Calculated results with some random noise added

hafnon (HfSiO4), B_Si-V_O complex
functional: approximate HSE06
thermodynamic +1/0 level above the valence band: 4.87 eV

cuprite Cu2O, extra H atom between lattice sites directly beside a single Cl atom replacing O
functional: approximate HSE06
binding energy of the neutral pair: 1.56 eV

monoclinic HfO2 [P21/c], Sr atom occupying a Hf site beside C replacing an O atom
functional: approximate HSE06
(-2/-3) level measured from the valence band maximum: 3.98 eV

HfZrO4 [Pc], nearest-neighbor pair of a hydrogen interstitial and tungsten at a hafnium site, an ordered alloy
functional: approximate HSE06
energy of the +2/+1 transition above the valence band top: 2.74 eV

α-Al2O3 [R-3c], nearest-neighbor pair of Zn substituting for Al and substitutional C on the O sublattice
functional: approximate HSE06
ε(+2/+1) − E_V: 3.04 eV

InP, interstitially diffusing W in charge state +1, zinc-blende, unpaired electrons: 1
functional: approximate HSE06
remark: The search reached its limit of time before it had tried every likely hop, so a lower path is likelier than usual; If the spin changes on the way, to 3 unpaired electrons, the barrier in r2SCAN could be as low as 0.95 eV; If the spin changes on the way, to 3 unpaired electrons, the barrier in HSE06 could be as low as 0.78 eV
rate-limiting migration barrier (in all three dimensions): 0.93 eV

AlN [P63mc], -2 state of Si on the Al site paired with a Al vacancy, wurtzite
functional: approximate HSE06
migration barrier (within the (0 0 1) plane): 3.39 eV

rutile GeO2 [P42/mnm], nearest-neighbor pair of nitrogen at an oxygen site and substitutional fluorine on the oxygen sublattice
functional: approximate HSE06
remark: F_O–N_O(+6) may not be converged; F_O–N_O(+4) may not be converged; the host may rearrange around F_O–N_O(+6)
+6/+4 level relative to the VBM: -0.49 eV

bulk hexagonal BN, 0 state of S atom at an interstitial site
functional: approximate r2SCAN
activation energy for migration (within the (0 0 1) plane): 0.52 eV

rutile SnO2, indium on the tin site paired with antimony in place of one tin atom
functional: approximate HSE06
energy released by the reaction In_Sn(-1) + Sb_Sn(+1) → In_Sn–Sb_Sn(0): 0.53 eV

rhombohedral LaAlO3 [R-3c], nearest-neighbor pair of Hf at an Al site and a Ca_La substitution
functional: approximate HSE06
+1/0 level, VBM-referenced: -0.16 eV

β-Ga2O3, complex of a vacant Ga site and an extra, interstitial H atom
functional: approximate HSE06
remark: v_Ga–H_i(+2) can rearrange into a lower defect; the host may rearrange around v_Ga–H_i(+2); v_Ga–H_i can rearrange into a lower defect; v_Ga(+1) can rearrange into a lower defect; the host may rearrange around v_Ga(+1); v_Ga can rearrange into a lower defect
pair binding energy (v_Ga(+1) + H_i(+1) → v_Ga–H_i(+2)): 1.18 eV